# Machine-learning estimates for materials that may not exist (not simulated directly)

## Ga(SO$_4$)F in P-1, (011) face, from the bulk band edges
ML-DFT-HSE06 results
ionisation energy: 11.21 eV

## Y4Sc2C3S3 in C2/c, (111) surface, from the bulk band edges
ML-DFT-r2SCAN results
ionisation energy: 3.48 eV

## TlInSiS$_4$ in Pnma, (212) face, from the bulk band edges
ML-r2SCAN+rVV10 results
ionisation energy: 6.36 eV

## RhSnF$_7$ in C222$_1$, (110) face, from the bulk band edges
ML-DFT-r2SCAN results
ionisation energy: 8.75 eV

## ordered Sr$_{0.5}$Ca$_{0.5}$Ga$_2$O$_4$ in Imm2, (013) face, from the bulk band edges
ML-DFT-HSE06 results
ionisation energy: 7.76 eV

## AgCdAlTe$_3$ in C2/c, (110) face, from the bulk band edges
ML-DFT-r2SCAN results
ionisation energy: 5.20 eV

## B2S3 in C2/m, (001) surface, from the bulk band edges
ML-DFT-HSE06 results
ionisation energy: 6.55 eV

## Sr$_5$Si$_2$N$_6$ in C2/c, (101) face, from the bulk band edges
ML-DFT-HSE06 results
ionisation energy: 2.52 eV

## RbBaPaSe$_4$ in I4mm, (110) face, from the bulk band edges
ML-DFT-HSE06 results
ionisation energy: 5.46 eV

## LaMo$_3$WN$_9$ in Pna2$_1$, (100) face, from the bulk band edges
ML-DFT-HSE06 results
ionisation energy: 6.36 eV

## KCdCo$_2$(BO$_3$)$_2$F in P-31c, (0001) face, from the bulk band edges
ML-DFT-HSE06 results
ionisation energy: 5.03 eV

## Nd$_2$O$_2$(SO$_4$) in C2/c, (001) face, from the bulk band edges
ML-DFT-r2SCAN results
remark: 4f levels left out
ionisation energy: 5.64 eV

## GdOF in P21/c, (100) surface, from the bulk band edges
ML-DFT-HSE06 results
ionisation energy: 7.75 eV

## KAgMgS$_2$ in P2/c, (21-1) face, from the bulk band edges
ML-DFT-r2SCAN results
ionisation energy: 4.94 eV

## LiAlO$_2$ in R-3m, (0001) face, from the bulk band edges
ML-DFT-r2SCAN results
ionisation energy: 4.07 eV

## Ba$_2$Ca$_2$Sb$_2$O in I4/mmm, (211) face, from the bulk band edges
ML-r2SCAN+rVV10 results
ionisation energy: 3.20 eV